Estimates for ideal, clean interfaces

ML-r²SCAN+rVV10 gives a tetragonal tin(110)/tetragonal BaAu2O4(110) stack (remark: this method failed a lab check: work of separation) a work of separation of 2.09 J/m². ML-r²SCAN+rVV10 predicts that a cubic LuRh2(111)/fcc aluminum(111) stack has a work of separation of 4.25 J/m². ML-r²SCAN+rVV10 gives a titanium dioxide (112) [I41/amd]/cubic Cu3VS4(100) stack a work of separation of 0.55 J/m². ML-r²SCAN+rVV10 gives a hexagonal cadmium(0001)/cubic CoGa(110) stack a work of separation of 1.83 J/m². ML-r²SCAN+rVV10 gives a c-BN(100)/tetragonal Ca2ZnN2(001) stack a work of separation of 4.99 J/m². ML-r²SCAN+rVV10 predicts that a tetragonal SrGa4(112)/cubic LaRu2(100) stack has a work of separation of 2.43 J/m². ML-r²SCAN+rVV10 gives Fm-3m Pt(110) on R-3m KPrS2(0001) (remark: this method failed a lab check: work of separation) a work of separation of 0.69 J/m². ML-r²SCAN+rVV10 gives a cubic iron(111)/monoclinic titanium trisulfide (001) stack (remark: this method failed a lab check: work of separation) a work of separation of 2.23 J/m². ML-r²SCAN+rVV10 predicts that a rhombohedral Ti5Al2C3(0001)/cubic TiIr3(111) stack has a work of separation of 5.47 J/m². ML-r²SCAN+rVV10 predicts that a tetragonal AlGaAs2(100) [zincblende (110)]/rock-salt magnesium oxide (100) stack has a work of separation of 0.49 J/m². ML-r²SCAN+rVV10 gives zirconia(101) (tetragonal zirconia type) covered by zinc(0001) (remark: this method failed a lab check: a work of adhesion's change between two substrates) a work of separation of 0.5 J/m². ML-r²SCAN+rVV10 gives P42/mnm GeO2(100) on P212121 BeO2H2(001) a work of separation of 1.39 J/m².